Estimates, from a fitted model

For each compound: ML-estimated band gap [electron-volts]; ML-estimated volume per atom [Å³]; ML-estimated bulk modulus [GPa]; ML-estimated thermal conductivity k [W/(m K)]
Cs1.88Na0.12Sn2Br3I3 | 1.50, 41.9, 14.9, 0.314
K3 Se15 Si3 Yb5 | 1.61, 26.5, 34.5, 1.04
LiEu6Fe3CoH21 | 1.50, 10.62, 46.7, 3.30
As1 Er1 O3 | 3.94, 13.91, 100, 2.62
Ag5 As1 Sc2 Se4 | 0.82, 21.0, 64, 0.420
Sn0.1Te0.35Pb0.65Se0.9 | 0.50, 29.1, 37.0, 0.473
Ba2 O7 Sb2 | 3.83, 14.68, 131, 2.98
Sn2WS0.2O4.8 | 2.61, 16.91, 31.6, 1.82
Sm2MnNiTe0.2O5.8 | 1.68, 11.75, 164, 2.40
Mo0.26W0.74S1.22Se0.78 | 1.87, 18.75, 55, 36.4
Ca1 Mn3 Na1 O12 | 1.94, 14.95, 31.2, 1.91
Al1 K1 Se2 | 3.54, 28.3, 21.9, 1.59
Ag1 Fe1 O6 Ti2 | 1.97, 11.32, 162, 2.56
Cs1.92K0.08MoS3O | 2.52, 30.7, 14.1, 0.79
Ce1 Ho1 S3 | 1.31, 23.1, 84, 1.22
SrCdSnSe4 | 2.08, 29.1, 31.8, 0.72